Rough figures, taken from calculations and perturbed at random.

Question: For a native oxygen interstitial next to gallium incorporated on the aluminum sublattice in alpha-alumina, what is the metastable transition level above valence band (-1/-2) in approximate r²SCAN? Answer: about 3.64 eV.
Next is a vacancy on the oxygen sublattice in theta-alumina, where approximate PBE0 puts the metastable transition level above valence band (+2/+1) at 3.61 eV.
Modelling Hf on In's site next to interstitial O in bixbyite In2O3 (Ia-3) with approximate r²SCAN, one finds that the metastable transition level above valence band (0/-1) is 1.24 eV.
With the approximate HSE functional, the metastable transition level above valence band (0/-1) for magnesium incorporated on the titanium sublattice next to magnesium incorporated on the titanium sublattice in antiferrodistortive strontium titanate (remark: sensitive to the host's soft mode; the perfect host can distort, which the reference lacks; the host may rearrange around Mg_Ti–Mg_Ti(0)) works out to 0.4 eV.
Within the approximate r²SCAN approximation, the metastable transition level above valence band (0/-1) for oxygen incorporated on the arsenic sublattice next to indium incorporated on the gallium sublattice in zinc-blende gallium arsenide takes the value about 0.38 eV.
The predicted metastable transition level above valence band (-4/-5) for a vacancy of Hf next to interstitial H in HfSiO4 (I41/amd) (remark: v_Hf–H_i(-5) may not be converged), using approximate HSE, is 5.3 eV.
Estimated metastable transition level above valence band (0/-1) for tantalum incorporated on the hafnium sublattice next to fluorine incorporated on the oxygen sublattice in HfZrO$_{4}$ (HZO) (Pc, #7, compositionally ordered alloy) (approximate r²SCAN): 4.0 eV.
Going by approximate HSE, the metastable transition level above valence band (0/-1) for a vacancy on the germanium sublattice next to silicon incorporated on the germanium sublattice in α-quartz germanium dioxide (remark: Si_Ge–v_Ge(0) has rearranged away from the named sites; the host may rearrange around Si_Ge–v_Ge(0); Si_Ge–v_Ge can rearrange into a lower defect) should be about 3.5 eV.
Approximate r²SCAN | nitrogen incorporated on the oxygen sublattice next to carbon incorporated on the oxygen sublattice in HfZrO$_{4}$ (HZO) (Pc, #7, compositionally ordered alloy) (remark: a level of C_O–N_O may be missing) | metastable transition level above valence band (-1/-2) | about 3.79 eV
For niobium incorporated on the zirconium sublattice next to germanium incorporated on the zirconium sublattice in monoclinic zirconia (P2$_{1}$/c, #14), the approximate HSE metastable transition level above valence band (0/-1) is about 3.08 eV.
Applied to Sn on Hf's site next to interstitial H in monoclinic HfO2 (P21/c), approximate r²SCAN gives the metastable transition level above valence band (-2/-3) as about 3.6 eV.
The approximate HSE number for the metastable transition level above valence band (-2/-3) of silicon incorporated on the aluminum sublattice next to carbon incorporated on the oxygen sublattice in α-alumina (R$\bar{3}$c, #167) is about 7.6 eV.
In the case of nitrogen incorporated on the oxygen sublattice in argutite (germanium dioxide), the metastable transition level above valence band (+3/+2) from approximate HSE is about 0.05 eV.
In approximate r²SCAN, the metastable transition level above valence band (+3/+2) associated with a vacancy on the tellurium sublattice next to chlorine incorporated on the tellurium sublattice in zinc-blende cadmium telluride is 0.5 eV.
The short answer is that the approximate HSE metastable transition level above valence band (+1/0) for an oxygen interstitial defect next to nitrogen incorporated on the carbon sublattice in 4H-silicon carbide is about 3.0 eV.
